compound & symmetry & system & theory & remark & result \\
\hline
CaMg15HfSi7O32 & P2/c & - & ML-r²SCAN0 & - & predicted VBM–CBM gap 7.71 eV \\
amorphous Zr69Si31 oxynitride with 13% N & - & - & ML-r²SCAN & a learned potential made the glass & static relative permittivity ε$_{r}$ 17.3 \\
Br in Ag at 900 K & - & - & ML-r²SCAN & - & grain-boundary segregation free energy ΔG$_{seg}$ -0.49 eV \\
intermetallic NiCuYIn & No. 148 & - & ML-r²SCAN & - & shear modulus 34.7 GPa \\
titanium zirconium oxide (Ti$_{2}$ZrO$_{6}$) & No. 142 & - & ML-r²SCAN+U & - & E$_{f}$ -3.44 eV per atom \\
Cu$_{3}$Ga$_{10}$SiO$_{20}$ & No. 12 & - & ML-r²SCAN & - & electron band mass 14.7 m_e \\
silver magnesium aluminum telluride (AgMg$_{2}$AlTe$_{4}$) & No. 121 & $\mathrm{Si_{Al}}$ center & ML-r²SCAN+rVV10 with HSE06 band edges & further charges may be stable & (1+/0) CTL above the VBM 1.71 eV \\
PtSiSb & Pbca & interstitial H & an ML model of the study of a defect (r²SCAN+rVV10, against HSE06's band edges) & further charges may be stable & E$_{form}$ (mid-gap Fermi level, growth conditions favoring the defect) 1.70 eV \\
a-Zr$_{0.46}$Nb$_{0.23}$Ca$_{0.2}$Co$_{0.11}$ & - & - & ML-r²SCAN & a learned potential made the glass; the modulus is about 15% above a fully relaxed glass's & elastic modulus (E) 48.4 GPa \\
monoclinic LaPO$_{4}$(011) & - & - & ML-r²SCAN & - & surface energy γ 0.65 J/m² \\
Rh on AlN(0001) & - & - & ML-r²SCAN with HSE06 band edges & this method failed a lab check & Φ$_{Bn}$ 3.33 eV \\
GaAs$_{1-x}$P$_{x}$ (x = 0.8125)/Zn$_{0.8125}$Mg$_{0.1875}$S$_{0.1875}$Se$_{0.8125}$ heterojunction (substrate: GaAs(001)) & - & - & ML-HSE06 + spin-orbit coupling & this method failed a lab check & band offset CBM(Zn$_{0.8125}$Mg$_{0.1875}$S$_{0.1875}$Se$_{0.8125}$) − CBM(GaAs$_{0.1875}$P$_{0.8125}$) 0.00 eV \\
Al(OH)$_{3}$ & No. 14 & - & ML-r²SCAN & - & E$_{f}$ -1.88 eV per atom \\
non-crystalline Mg$_{0.39}$Si$_{0.32}$Al$_{0.29}$O$_{1.47}$ & - & - & ML-r²SCAN & a learned potential made the glass & form. energy -2.98 eV per atom \\
Ca3AsN & P4/mbm & - & ML-r²SCAN & without LO-TO splitting & highest Γ-point phonon frequency 459 cm^-1 \\
barium zirconium molybdenum oxide (BaZrMoO$_{6}$) & No. 163 & - & ML-r²SCAN & without LO-TO splitting & highest Γ-point phonon frequency 747 cm^-1 \\
ZnO & P63mc & I on O's site & ML-HSE06 & further charges may be stable & (1+/0) CTL above the VBM 2.48 eV \\
interface between YGa$_{6}$ and In$_{2}$AsP (001) & - & - & ML-r²SCAN with HSE06 band edges & this method failed a lab check & Φ$_{Bn}$ -0.25 eV \\
rubidium terbium zinc selenide (RbTbZnSe$_{3}$) & No. 63 & - & ML-HSE06 & 4f levels left out & predicted VBM–CBM gap 3.03 eV \\
non-crystalline Sn$_{0.74}$Zn$_{0.14}$W$_{0.12}$O$_{1.98}$ & - & - & ML-r²SCAN & a learned potential made the glass & static relative permittivity ε$_{r}$ 14.8 \\
Ba0.5Ca0.5ZrO3/PbSnO3 on SrHf0.5Ge0.5O3(001) & - & - & an ML model of a dielectric-dependent hybrid + spin-orbit coupling & this method failed a lab check & band offset CBM(PbSnO$_{3}$) − CBM(Ba$_{0.5}$Ca$_{0.5}$ZrO$_{3}$) -1.49 eV \\
nickel arsenide (NiAs$_{3}$) & No. 71 & - & ML-r²SCAN & - & E$_{f}$ -0.11 eV per atom \\
strontium lithium lanthanum oxide (Sr$_{2}$Li$_{4}$LaO$_{6}$) & No. 1 & - & ML-r²SCAN, quasi-harmonic to first order & - & r²SCAN orientation-averaged coefficient of linear thermal expansion at 300 K 15.7 ppm/K \\
amorphous SiO2/HfO2 with an oxide layer of 75% Mo and 25% Cs & - & - & ML-r²SCAN & a learned potential made the glass; this method failed a lab check; the HfO2 is largely crystalline & threshold voltage shift ΔV$_{th}$ -0.918 V \\
sodium scandium sulfide (Na$_{2}$Sc$_{6}$S$_{9}$) & No. 162 & (2$\bar{1}$$\bar{1}$2)-oriented surface & ML-r²SCAN & - & surface energy γ 0.52 J/m² \\
Pm-3m TmIn3(100) on Fd-3m MgAl2O4(110), fit 2 & - & - & ML-r²SCAN+rVV10 with HSE06 band edges & this method failed a lab check; 4f levels left out & Φ$_{Bn}$ 2.71 eV \\
scandium aluminum carbide (Sc$_{3}$AlC$_{4}$) & No. 8 & (111)-oriented surface & ML-RPBE & - & energy of adsorption of CH$_{3}$ (GGA-RPBE) -0.08 eV \\
C$_{3}$H$_{5}$KN$_{2}$O$_{5}$ & No. 58 & - & ML-r²SCAN+rVV10 and HSE06 & - & electronic contribution to the dielectric constant 2.37 \\
non-crystalline Te$_{0.76}$Ge$_{0.14}$S$_{0.1}$ & - & - & ML-r²SCAN with HSE06's shift & a learned potential made the glass; this method failed a lab check & predicted optical band gap (Tauc) 0.64 eV \\
NiIr & Pnma & (010) surface & ML-RPBE & - & RPBE-calculated oxygen adsorption energy ΔE_O* 0.21 eV \\
MgInON & No. 29 & - & ML-r²SCAN & - & directionally averaged lattice thermal conductivity κ$_{l}$ at 300 K for a monoisotopic composition (Peierls–Boltzmann equation, r2SCAN) 34 W/(m·K) \\
amorphous Sn32Ni36As32 & - & - & ML-r²SCAN & a learned potential made the glass & volumetric mass density 7.00 g/cm^3 \\